Properties predicted by machine learning for possibly hypothetical materials.

With ML-r²SCAN, we obtain for rhombohedral Co18Ni14IrCu8Pd2 in No. 166 a predicted electronic band gap of 0.00 eV.

Calculations on RbIn3O2 in P-3m1 with ML-r²SCAN+U yield a predicted electronic band gap of 0.00 eV.

Calculations on monoclinic CuHf2Ga4 in No. 10 with ML-r²SCAN+rVV10 yield a predicted electronic band gap of 0.00 eV.

Calculations on tetragonal BaHf3Ti3TeO16 in No. 89 with ML-r²SCANh yield a predicted electronic band gap of 4.06 eV.

Calculations on trigonal Ga2AsPd6Pt2 in No. 147 with ML-r²SCAN yield a predicted electronic band gap of 0.00 eV.

Calculations on GdVB4 in Pbam with ML-r²SCAN yield a predicted electronic band gap of 0.00 eV.

With ML-r²SCAN, we obtain for Hf6Ni2Ge5 in I-42m a predicted electronic band gap of 0.00 eV.

Calculations on tetragonal Cu2AlTeS4 in No. 121 with ML-r²SCAN yield a predicted electronic band gap of 0.00 eV.